Estimates for ideal, clean interfaces

cubic Fe(110) on CrB-type NiB(111) | ML-predicted r2SCAN+rVV10 | separation work: 4.6 J/m^2